- RaPF (space group P6$_2$22, hexagonal): ML-DFT (r2SCAN) modulus of rigidity 20 GPa